Within ML-r2SCAN, ordered RhP0.25Sb0.75 (Pm, #6) (remark: probably metallic, and in good metals electrons carry most of the heat) is found to have a minimum phonon thermal conductivity of 0.8 W/mK.
Within ML-r²SCAN+rVV10, CuMnIn4Se8 (R3m, #160) is found to have a bandwidth of hyperbolic dispersion of 0.00 eV.
Within ML-r2SCAN, Ni6NbAl (P4/mmm, #123) is found to have a worst-axis ρ0λ of 54 ×10⁻¹⁶ Ω m².
NiSc2S4 (Fd-3m) was studied in ML-r2SCAN, where its θCW equals -78 K.